Surrogate-model predictions

According to surrogate HSE06, the B_Ga-Mg_Ga pair in β-Ga2O3 has a charge-conserving binding energy for B_Ga(+1) + Mg_Ga(0) → B_Ga–Mg_Ga(+1) of 0.58 eV. At the estimated HSE06 level, substitutional Zn on the Ti site and Ca occupying one Ti site side by side in anatase TiO2 (remark: shallow levels aren't counted) shows a thermodynamic 0/-2 level above the valence band of 1.23 eV. According to ML-predicted HSE06, La substituting for Zn paired with Te in place of one O atom in wurtzite ZnO has a pair binding energy (La_Zn(+1) + Te_O(0) → La_Zn–Te_O(+1)) of 0.08 eV. According to ML-predicted HSE06, a Ge_i interstitial beside boron substituting for germanium in diamond-cubic Ge (Fd-3m) has a binding energy with pair and constituents neutral of 1.11 eV. According to surrogate HSE06, Fe substituting for Al immediately neighbouring B occupying one Al site in 2H-AlN has a pair binding energy (B_Al(0) + Fe_Al(-1) → B_Al–Fe_Al(-1)) of 0.24 eV. At the surrogate HSE06 level, the nearest-neighbour configuration of a single Zn atom replacing Si and substitutional Si on the C site in 4H-SiC shows a binding energy of the complex formed via Si_C(+1) + Zn_Si(+1) → Si_C–Zn_Si(+2) of 2.62 eV. According to ML-estimated HSE06, the nearest-neighbour configuration of Hf at a site normally held by Si and S substituting for O in α-quartz SiO2 (remark: shallow levels aren't counted) has an energy of the +1/0 transition above the valence band top of 2.15 eV. According to ML-estimated HSE06, Cl on O's site next to a vacancy of O in wurtzite BeO (remark: shallow levels aren't counted) has a 0/-1 level relative to the VBM of 7.21 eV.